* V4SnS8 in R3m: ML-r2SCAN hole mass 5.7 m_e
* Rh2MgCaO5 in Pn-3m: ML-r2SCAN hole mass 2.90 m_e
* Cs2Tl4InPb2Br13 in I4mm: ML-r²SCAN+rVV10 hole mass 0.79 m_e
* Cr3CuO6 in R3: ML-r²SCAN+U hole mass 5.3 m_e
* C10H9N3 in P-1: ML-r2SCAN hole mass 6.8 m_e
* Ba2AgRa2O6 in C2/m: ML-r2SCAN hole mass 3.13 m_e
* Pb7Zn5Al2Lu14S36 in P63/mmc: ML-r²SCAN+rVV10 hole mass 1.71 m_e
* FeAl2SbO6 in P21/c: ML-r²SCAN+U hole mass 7.6 m_e
* Sr4Zr3MoO12 in C2/m: ML-r²SCAN+U hole mass 6.4 m_e
* C15H10IClO3 in P-1: ML-r²SCAN+rVV10 hole mass 7.7 m_e
* NbGaCa2O6 in P21/c: ML-r2SCAN hole mass 3.9 m_e
* Se28H18Br4AgF2N2O2 in C2: ML-r²SCAN+rVV10 hole mass 5.7 m_e